- ScPdAuAl (F-43m): ML-r²SCAN absorption of a small sphere in water (400 to 700 nm) 28.2 μm²/μm³
- Au2MgZn4Si3 (I4mm): ML-r²SCAN absorption of a small sphere in water (400 to 700 nm) 9.3 μm²/μm³
- MnPdCd3 (P2_1/m): ML-r²SCAN absorption of a small sphere in water (400 to 700 nm) 16.8 μm²/μm³
- La2Ti4Ag6Sn6Pd3 (P3m1): ML-r²SCAN absorption of a small sphere in water (400 to 700 nm) 14.3 μm²/μm³
- ScZr2Ni9 (P63/mmc): ML-r²SCAN absorption of a small sphere in water (400 to 700 nm) 10.8 μm²/μm³
- Sr2Rh3AgGa4 (P-4m2): ML-r²SCAN absorption of a small sphere in water (400 to 700 nm) 24.9 μm²/μm³
- Nb3In5Sn3S14 (R-3m): ML-r2SCAN+rVV10 absorption of a small sphere in water (400 to 700 nm) 9.7 μm²/μm³
- AgBe22 (Fd-3m): ML-r²SCAN absorption of a small sphere in water (400 to 700 nm) 12.1 μm²/μm³
- Ba5CuAg4 (P4/mmm): ML-r²SCAN absorption of a small sphere in water (400 to 700 nm) 19.8 μm²/μm³
- Y3Mg3Re2B14 (P6_3/mcm): ML-r²SCAN absorption of a small sphere in water (400 to 700 nm) 13.1 μm²/μm³
- Hg4Te2SeS (I-42m): ML-r²SCAN absorption of a small sphere in water (400 to 700 nm) 11.7 μm²/μm³
- Y2RuAl (P4/mmm): ML-r²SCAN absorption of a small sphere in water (400 to 700 nm) 14.4 μm²/μm³